At the ML-r²SCAN+rVV10 with HSE06 band edges level, YVO4(100) contacted by NdS(100) (remark: this method failed a lab check; 4f levels left out) shows an electron barrier of 0.3 eV.
According to ML-r²SCAN+rVV10, Ag3Te4Pt3Pb4 in P4/mbm has a shear modulus of 23 GPa.
According to ML-r²SCAN+rVV10 with HSE06 band edges, the Ba2NF(01-12)/SrGd2O4(001) interface (remark: 4f levels left out) has a valence offset (film less substrate) of 2.9 eV.
At the ML-r2SCAN level, V8ScCr7F48 in R-3 shows a formation energy of -3.3 eV/atom.
At the ML model of the study of adsorption in HSE06 (starting from r²SCAN+rVV10's structures) level, the (100) surface of MgCdSi2Sb4 in P4/mbm shows an adsorption energy of S by HSE06 of -1.0 eV.
At the ML-r2SCAN level, AuSn in contact with diamond(110) shows an interface energy of 4.3 J/m².
According to ML-r²SCAN+rVV10, Zn(0001) on Ta3N5(011) (pseudobrookite structure) (remark: this method failed a lab check) has a work of separation of 0.8 J/m².
According to ML-r2SCAN, Hf solute in Ag at 850 K has a free energy of segregation to grain boundaries of -0.1 eV.
According to ML-r2SCAN, ScAlGaRe2TcPt in Amm2 has a predicted band gap of 0.0 eV.
At the ML-r2SCAN level, Zn3WO6 in Ia-3 shows a bulk modulus of 166 GPa.
According to an ML model of the study of a defect (r²SCAN, against HSE06's band edges), an As-for-S substitution in Ag2HgSiO2S2 in C2 (remark: further charges may be stable) has a defect's formation energy in mid-gap, under the growth that favours it of 1.6 eV.
According to ML-HSE06 on a learned potential's paths, F vacancy hopping in Li2ClF in P4/nmm (ion charge: 1, path: the easiest) has a migration barrier of 0.5 eV.
According to ML-r²SCAN+rVV10, Mg3Zn3Ge6Se20 in I-42d has an electron effective mass of 1.1 m_e.
At the ML-r2SCAN level, Rb2Y3BO4N2 in R-3m shows an electronic permittivity by r2SCAN of 3.7.
According to ML-r²SCAN+rVV10 with HSE06 band edges, the Ge2As2Te5(0001)/KErTe2(10-14) interface (remark: 4f levels left out) has a valence offset (film less substrate) of -0.1 eV.
At the ML-r2SCAN level, AuAl2 in contact with AlGaN2(0001) shows an interface energy of 1.1 J/m².
At the ML-r²SCAN+rVV10 with HSE06 band edges level, the baryte-type BaSO4(001)/In(101) interface shows an electron barrier of 3.7 eV.
According to ML-r²SCAN+U, PbCuAsO4 in P-1 has a bulk modulus of 33 GPa.
At the ML-r²SCAN+rVV10 level, Ge3P3Pd5 in C2/m shows a formation energy of -0.3 eV/atom.
According to ML-r2SCAN, HgSeS3 in R3c has a predicted band gap of 1.7 eV.
According to ML-HSE06 + SOC, the In0.875Ga0.125As0.4375P0.5625–Zn0.0625Cd0.9375S0.9375Se0.0625 heterointerface on InP(001) (remark: this method failed a lab check) has an electron barrier from the first layer into the second of 0.0 eV.
According to ML-r²SCAN+rVV10, C22H16Cd2F6O8 in P-1 has an electron effective mass of 7 m_e.
According to ML-r²SCAN+rVV10 with HSE06 band edges, a Ba-for-K substitution in KCu2NbSe4 in Ama2 (defect formation energy minimized over growth conditions) (remark: further charges may be stable) has a formation energy with Fermi level in mid gap of 0.5 eV.
According to ML-r²SCAN+rVV10 with HSE06 band edges, Pm-3m NdZn(100) on F-43m CdTe(110) (remark: this method failed a lab check; 4f levels left out) has an electron barrier of 0.0 eV.